Surrogate-model predictions

Crystal  Symmetry  System  Method  Remark  Result
ferroelectric orthorhombic HfO2  -  C_{O}-In_{Hf}  ML-DFT-HSE06  shallow levels aren't counted  transition level above valence band (-1/-3) 3.37 eV
3C-SiC  F-43m  chlorine–vacancy pair moving on the silicon sublattice, charge state +2  estimated DFT-r2SCAN  -  migration barrier 5.64 eV
monoclinic hafnium zirconium oxide HfZrO4  Pc  Re_{Hf}-Ta_{Hf}, alloy with ordered site occupancy  ML-predicted DFT-HSE06  -  binding energy (positive if they attract) (Re_Hf(-1) + Ta_Hf(+1) → Re_Hf–Ta_Hf(0)) 0.37 eV